Output of a DFT surrogate for possibly hypothetical materials:

Crystal & Theory & Valence band offset Ev(NaNO3) − Ev(PdS) [eV] \\
\hline
rhombohedral NaNO3(10-11)/tetragonal PdS(101) stack & ML-r²SCAN+rVV10 with HSE06 band edges & -2.31 \\